Estimates, from a fitted model

For each compound: ML-estimated elastic stiffness constant C44 [GPa]; ML-estimated formation enthalpy [eV per atom]; ML-estimated hardness [HV]
Cs3AgBi4SeO11: 16, -1.3, 242
GeCu: 52, 0.00, 389
Mn2.43Fe0.47Ca0.102Sr0.018Al1.98Si3O12: 100, -2.9, 1402
CGe: 180, 0.12, 2492
Dy2RhGa4Ge2: 44, -0.73, 308
Ir0.18Ru0.82: 190, -0.02, 359
YBaCo1.8Fe2.2O7: 46, -2.2, 609
N1.94As0.06: 1.2, 0.33, 50
cubic Pt0.3Rh0.7 (Fm-3m, cubic): 160, -0.02, 102
Fe8Ir: 120, -0.03, 387
Mn2Ge: 45, -0.18, 512
BN0.85O0.15: 56, -1.5, 2641
VMoW: 90, -0.06, 538
CaFI: 13, -3.0, 138
Ca2As: 29, -1.1, 322
ZrAl0.8836Ga0.0564: 70, -0.55, 664
V0.97Au0.03: 37, -0.03, 289
YBa2Mg16: 20, -0.06, 208
Hg3PSe4Cl: 15, -0.32, 98
Ti1.3Ni0.7: 47, -0.27, 673
LuPt2: 90, -1.0, 679
MnCu2Si: 90, -0.13, 437
W0.92Mo0.08: 160, -0.02, 516
Hf5Ge4: 80, -0.79, 700
HgSb2: 19, 0.01, 124
NiIr: 190, 0.02, 180
CaSi3N2O12: 23, -1.9, 338
V0.8Cr0.2: 41, -0.03, 358
HfGe3Rh: 66, -0.61, 504
La1.6Sr0.4CuO4: 71, -2.8, 696
Sc0.0018Mg0.08Al2Zn0.74Fe0.1782O4: 140, -3.1, 1375
Zr0.0016Ta0.0784Al0.88Ni3.04: 130, -0.40, 376